Surrogate-model predictions

1. diamond cubic Si (Fd-3m), Pd on Si's site next to interstitial Cl: ML-estimated HSE06 binding energy (positive if they attract) (Pd_Si(-1) + Cl_i(0) → Pd_Si–Cl_i(-1)) 1.34 eV
2. 2H-aluminum nitride, pair made of a nitrogen interstitial and substitutional magnesium on the aluminum site: ML-predicted HSE06 binding energy (positive if they attract) (between neutral defects) 2.57 eV
3. wurtzite gallium(III) nitride (P6_3mc), pair made of substitutional antimony on the gallium site and substitutional lithium on the gallium site: estimated HSE06 binding energy (positive if they attract) (between neutral defects) 6.54 eV
4. antiferrodistortive STO, pair made of substitutional tungsten on the titanium site and substitutional aluminum on the titanium site: surrogate HSE06 binding energy (positive if they attract) (Fermi level at mid-gap) 0.06 eV
5. zinc blende aluminum arsenide, pair made of substitutional strontium on the aluminum site and substitutional oxygen on the arsenic site: ML-predicted HSE06 binding energy (positive if they attract) (between neutral defects) 2.77 eV
6. wurtzite zinc(II) oxide, pair made of substitutional strontium on the zinc site and substitutional barium on the zinc site: ML-HSE06 binding energy (positive if they attract) (between neutral defects) 0.02 eV
7. zinc blende gallium(III) arsenide, pair made of substitutional scandium on the gallium site and a gallium antisite on the arsenic site: surrogate HSE06 binding energy (positive if they attract) (Ga_As(+1) + Sc_Ga(0) → Ga_As–Sc_Ga(+1)) 0.32 eV
8. BN (F-43m), Be on B's site next to Y on B's site: surrogate HSE06 binding energy (positive if they attract) (Fermi level at mid-gap) -0.12 eV
9. alpha-aluminum oxide (R-3c), pair made of substitutional selenium on the oxygen site and substitutional lithium on the aluminum site: ML-predicted HSE06 binding energy (positive if they attract) (between neutral defects) 3.49 eV
10. diamond-cubic germanium (Fd-3m), pair made of a substitutional zinc impurity and a substitutional gallium impurity: estimated HSE06 binding energy (positive if they attract) (between neutral defects) -0.11 eV
11. bixbyite In2O3 (Ia-3), Ta on In's site next to interstitial H: ML-predicted HSE06 binding energy (positive if they attract) (Ta_In(+2) + H_i(+1) → Ta_In–H_i(+3)) -0.59 eV
12. HfSiO4 (hafnium orthosilicate) (I4_1/amd), pair made of substitutional zinc on the silicon site and substitutional yttrium on the hafnium site: ML-predicted HSE06 binding energy (positive if they attract) (Y_Hf(0) + Zn_Si(+1) → Y_Hf–Zn_Si(+1)) 0.55 eV
13. HfZrO4 (Pc), F on O's site next to Mg on Zr's site, an ordered alloy: estimated HSE06 binding energy (positive if they attract) (Fermi level at mid-gap) 0.83 eV
14. 4H-silicon carbide (P6_3mc), pair made of interstitial nitrogen and substitutional lithium on the silicon site: estimated HSE06 binding energy (positive if they attract) (Fermi level at mid-gap) 2.36 eV
15. ferroelectric orthorhombic hafnia, pair made of interstitial sodium and substitutional yttrium on the hafnium site: surrogate HSE06 binding energy (positive if they attract) (between neutral defects) 5.37 eV
16. CuAu-type In0.5Ga0.5As, pair made of interstitial chlorine and substitutional zirconium on the gallium site, modeled as an ordered alloy: ML-predicted HSE06 binding energy (positive if they attract) (Zr_Ga(+1) + Cl_i(+1) → Zr_Ga–Cl_i(+2)) 0.09 eV